Estimates, from a fitted model

Columns: ML-estimated work function [electron volts]; ML-estimated bulk modulus K [GPa]; ML-estimated formation enthalpy per atom [eV per atom]; ML-estimated melting temperature T_m [K]; ML-estimated thermal conductivity [W/(m K)]
orthorhombic ScSmS$_{3}$ (space group Pnma), 4.6 81 -2.29 1700 1.53
Ce$_{0.25}$Pr$_{0.75}$B$_{6.2}$, 2.5 173 -0.51 2900 57
Hg$_{3}$Ni$_{2}$Al$_{2}$Zr, 4.4 111 -0.38 1200 15.9
Nb$_{0.4}$Ta$_{0.6}$Au$_{2.2}$Ge$_{2}$, 4.8 139 -0.13 1100 7.4
Si$_{0.89}$Ge$_{0.11}$C, 5.2 217 -0.32 2600 123
Nb$_{0.58}$Ti$_{0.42}$S$_{2}$, 6.0 54 -1.30 1500 4.30
GePbS$_{2}$, 4.7 40.8 -0.47 980 0.84
Ag$_{2}$ZnTe$_{2}$, 4.9 46.1 -0.28 1100 0.419
Pd$_{3}$K$_{8}$Se$_{7}$, 3.0 23.1 -1.05 950 1.28
SbTeCl, 5.2 26.3 -0.45 670 1.17
Ta$_{0.7}$V$_{0.3}$Se$_{2}$, 5.4 44.7 -0.87 1500 2.91
Hf$_{2}$CsP$_{2}$, 1.8 57 -1.03 2000 8.7
LaB$_{5.36}$Sn$_{0.5}$, 3.2 166 -0.52 2700 56
InSb$_{2}$Te$_{2}$BrCl$_{4}$, 5.4 22.1 -0.74 610 0.51
Au$_{3}$Gd$_{7}$, 3.1 57 -0.61 1400 4.07
MnBaTeF, 3.6 44.8 -2.23 1500 2.82
ZrS$_{0.12}$Se$_{1.88}$, 5.3 36.6 -1.53 1600 4.47
Zr$_{3}$Y$_{8}$Si$_{6}$C$_{3}$, 3.3 100 -0.83 2000 4.07
In0.08Ga0.92Se, 5.2 34.1 -0.81 1200 7.4
Y$_{0.28}$Tm$_{0.72}$, 3.1 43.4 -0.09 1600 10.2
Ga0.9In0.1Sb (space group F-43m), 4.6 56 -0.19 900 9.9
Ni$_{4}$Cu$_{3}$P$_{4}$O$_{17}$, 6.2 91 -1.87 1400 3.93
hafnium tetraboride, 4.6 254 -0.62 3100 57
orthorhombic Nb$_{2}$Te$_{3}$ (space group Cmcm), 4.8 56 -0.54 1600 2.05